# A fitted model's guesses for real and hypothetical materials

La on Sr's site in SrO (Fm-3m) was studied in ML-r2SCAN with HSE06 band edges (remark: further charges may be stable), where its (+1/0) level relative to the valence band maximum equals 4.79 eV.

A mercury atom occupying a sodium lattice site in F5NaSn (C2/c) was studied in ML-hybrid DFT (HSE06) (remark: further charges may be stable), where its (+1/0) level relative to the valence band maximum equals 5.39 eV.

Within ML-r2SCAN with HSE06 band edges, a molybdenum atom occupying a vanadium lattice site in aluminum vanadate (AlVO4) (I-4) (remark: further charges may be stable) is found to have a (+1/0) level relative to the valence band maximum of 3.78 eV.

Within ML-r2SCAN with HSE06 band edges, an aluminum atom occupying a silicon lattice site in BaKO7Si2Y (P21/c) (remark: further charges may be stable) is found to have a (+1/0) level relative to the valence band maximum of 0.47 eV.

A vacant nitrogen site in N3Si2Y (P6322) was studied in ML-hybrid DFT (HSE06) (remark: further charges may be stable), where its (+1/0) level relative to the valence band maximum equals 1.84 eV.

Within ML-hybrid DFT (HSE06), a native oxygen interstitial in silica (SiO2) (Pnma) (remark: further charges may be stable) is found to have a (+1/0) level relative to the valence band maximum of 1.20 eV.

Within ML-hybrid DFT (HSE06), a vacant oxygen site in AlBi4NiO8 (Imma) (remark: further charges may be stable) is found to have a (+1/0) level relative to the valence band maximum of 0.92 eV.

Within ML-hybrid DFT (HSE06), Al on Mg's site in Ba2MgGa2P4 (C2/m) (remark: further charges may be stable) is found to have a (+1/0) level relative to the valence band maximum of 0.90 eV.

A vacant silver site in AgIn3P2S2 (P-4m2) was studied in ML-DD-RSH-CAM (remark: further charges may be stable), where its (+1/0) level relative to the valence band maximum equals 0.02 eV.

A thulium atom occupying a calcium lattice site in Ba3Ca2N6Si2 (C2/c) was studied in ML-r2SCAN with HSE06 band edges (remark: further charges may be stable; 4f levels left out), where its (+1/0) level relative to the valence band maximum equals 2.53 eV.

Within ML-r2SCAN+rVV10 with HSE06 band edges, a magnesium atom occupying a copper lattice site in AgCdCuSiTe4 (I-4) (remark: further charges may be stable) is found to have a (+1/0) level relative to the valence band maximum of 1.12 eV.

A chlorine atom occupying an oxygen lattice site in Ga7InO12 (P-1) was studied in ML-hybrid DFT (HSE06) (remark: further charges may be stable), where its (+1/0) level relative to the valence band maximum equals 3.94 eV.